Formula & Symmetry & System & Method & E$_{vac}$ − E$_F$ [eV] \\
\hline
SrTe3 & Pm-3m & (211) surface & ML-r2SCAN & 4.42 \\